Rough figures, taken from calculations and perturbed at random.

The metastable (0/-) defect level above the top of the valence band for Ca on Ga's site next to Ca on Ga's site in wurtzite GaN (P63mc), according to approximate HSE06 hybrid DFT, is about 0.5 eV.
Modelling a zirconium–nitrogen defect pair ($\mathrm{Zr_{La}}$–$\mathrm{N_{O}}$) in hexagonal La$_2$O$_3$ (P-3m1) with approximate HSE06 hybrid DFT, one finds that the metastable (0/-) defect level above the top of the valence band is about 4.95 eV.
The short answer is that the approximate r2SCAN meta-GGA metastable (3+/2+) defect level above the top of the valence band for a nitrogen–aluminum defect pair ($\mathrm{N_{O}}$–$\mathrm{Al_{Ti}}$) in anatase TiO$_2$ is about 1.47 eV.
Approximate r2SCAN meta-GGA | a vacancy of Zn next to interstitial H in InGaZnO4 (P2/m, an ordered alloy) (remark: the host may rearrange around v_Zn–H_i(+1)) | metastable (+/0) defect level above the top of the valence band | about -0.48 eV
For a silicon–magnesium defect pair ($\mathrm{Si_{Hf}}$–$\mathrm{Mg_{Hf}}$) in monoclinic HfZrO$_4$ (Pc, an ordered alloy) (remark: some electrons of Mg_Hf–Si_Hf(-4) may be the host's own; Mg_Hf–Si_Hf(-4) may not be converged), we find the approximate r2SCAN meta-GGA metastable (3-/4-) defect level above the top of the valence band to be about 4.1 eV.
The table lists the approximate PBE0 metastable (2-/3-) defect level above the top of the valence band for a barium–aluminum defect pair ($\mathrm{Ba_{Hf}}$–$\mathrm{Al_{Hf}}$) in monoclinic HfO$_2$ as about 2.60 eV.
[approximate HSE06 hybrid DFT] The metastable (3+/2+) defect level above the top of the valence band for a copper–sulfur defect pair ($\mathrm{Cu_{i}}$–$\mathrm{S_{O}}$) in monoclinic HfO$_2$ (remark: a level of S_O–Cu_i may be missing) is about 0.99 eV.
In the case of a fluorine–silicon defect pair ($\mathrm{F_{i}}$–$\mathrm{Si_{Hf}}$) in m-HfO$_2$ (remark: Si_Hf–F_i can rearrange into a lower defect), the metastable (-/2-) defect level above the top of the valence band from approximate HSE06 hybrid DFT is about 5.16 eV.
